formula  space group  functional  remark  result
V$_{7}$Mn  Im-3m, No. 229  ML-r2SCAN meta-GGA  -  E$_{coh}$ 4.49 eV/atom
Ba$_{3}$Mo$_{2}$O$_{9}$  R-3c, No. 167  ML-r2SCAN meta-GGA  -  estimated change in the smallest direct energy gap per unit volumetric strain 0.19 eV
cerium ultraphosphate  P4$_{2}$nm, No. 102  ML-r2SCAN+U  -  maximum phonon gap 123 cm⁻¹
Hf$_{14.3}$Zr$_{13}$Ti$_{6}$O$_{66.7}$ glass  -  ML-r2SCAN+rVV10  a learned potential made the glass  mean coordination of the cations 6.36
Ce$_{2}$MgSi$_{2}$  P4/mbm, No. 127  ML-r2SCAN meta-GGA  -  sound velocity v$_{T}$ (shear mode) 3.22 km/s
La3Zn7Cu2  R-3m  ML-r2SCAN meta-GGA  -  total density of states (TDOS) at E$_{F}$ 0.61 per eV per atom
Sc$_{3}$AsSe$_{3}$  P6$_{3}$/m, No. 176  ML-r2SCAN+rVV10  -  width of the hyperbolic region 0.000 eV
Tm$_{30}$Mn$_{5}$In$_{4}$Sb$_{6}$  P3m1, No. 156  ML-r2SCAN+rVV10  -  imaginary permittivity ε″ at 633 nm 17.4